melt-quenched amorphous Si0.341C0.659:H (56 at.% H, 1.723 g/cm3); ML-r2SCAN+rVV10 (remark: a learned potential made the glass); formation energy per atom (E_form) -0.13 eV/atom
melt-quenched amorphous HfScSiPON (21.3 at.% Hf, 9.5 at.% Sc, 5.9 at.% Si, 2.8 at.% P, 30.3 at.% O and 30.3 at.% N); ML-r2SCAN+rVV10 (remark: a learned potential made the glass); formation energy per atom (E_form) -2.55 eV/atom
amorphous Si14Ge8Sb56Te22; ML-r2SCAN+rVV10 (remark: a learned potential made the glass); formation energy per atom (E_form) 0.11 eV/atom
melt-quenched amorphous zinc aluminum hafnium indium oxide (Al/(Zn+Al+Hf+In) = 0.16, Hf/(Zn+Al+Hf+In) = 0.16, In/(Zn+Al+Hf+In) = 0.08); ML-r2SCAN+rVV10 (remark: a learned potential made the glass); formation energy per atom (E_form) -2.30 eV/atom
amorphous Y56Hf44 oxide; ML-r2SCAN+rVV10 (remark: a learned potential made the glass); formation energy per atom (E_form) -3.77 eV/atom
melt-quenched amorphous IGZO (Ga:In:Zn = 41:35:24); ML-r2SCAN+rVV10 (remark: a learned potential made the glass); formation energy per atom (E_form) -1.83 eV/atom
melt-quenched amorphous niobium strontium phosphorus oxide (Nb0.79Sr0.2P0.01O2.2); ML-r2SCAN+rVV10 (remark: a learned potential made the glass); formation energy per atom (E_form) -2.96 eV/atom
amorphous Sn50In27Ge23 oxide; ML-r2SCAN+rVV10 (remark: a learned potential made the glass); formation energy per atom (E_form) -1.74 eV/atom
melt-quenched amorphous C-Ta (39 at.% Ta, balance C, 2.901 g/cm3); ML-r2SCAN+rVV10 (remark: a learned potential made the glass); formation energy per atom (E_form) 0.14 eV/atom
amorphous Ge11Mg67Se22; ML-r2SCAN+rVV10 (remark: a learned potential made the glass); formation energy per atom (E_form) -0.49 eV/atom
amorphous Al83Co11B6; ML-r²SCAN (remark: a learned potential made the glass); formation energy per atom (E_form) 0.00 eV/atom
melt-quenched amorphous SnON (37.5 at.% Sn, 37.5 at.% O and 25 at.% N); ML-r2SCAN+rVV10 (remark: a learned potential made the glass); formation energy per atom (E_form) -1.01 eV/atom
melt-quenched amorphous H-Hf-C (32 at.% Hf and 21 at.% C, balance H, 2.255 g/cm3); ML-r2SCAN+rVV10 (remark: a learned potential made the glass); formation energy per atom (E_form) -0.53 eV/atom
amorphous Hf61La31C8 oxynitride with 41% N; ML-r2SCAN+rVV10 (remark: a learned potential made the glass); formation energy per atom (E_form) -2.81 eV/atom
melt-quenched amorphous zinc gallium indium germanium oxide (Ga/(Zn+Ga+In+Ge) = 0.28, In/(Zn+Ga+In+Ge) = 0.24, Ge/(Zn+Ga+In+Ge) = 0.11); ML-r2SCAN+rVV10 (remark: a learned potential made the glass); formation energy per atom (E_form) -1.77 eV/atom
amorphous Zr oxynitride with 14% N; ML-r2SCAN+rVV10 (remark: a learned potential made the glass); formation energy per atom (E_form) -3.36 eV/atom